Q: What does ML-r2SCAN meta-GGA give for In$_{2}$NbO$_{3}$ [P2$_{1}$/c]?
A: The intraband plasma energy at the r2SCAN level is 3.93 eV.

Q: What does ML-r²SCAN+rVV10 give for magnesium heptaboride (001) [Imma] with a scandium trialuminide (100) [Pm$\bar{3}$m] overlayer (remark: this method failed a lab check)?
A: The W$_{sep}$ is 2.59 J m-2.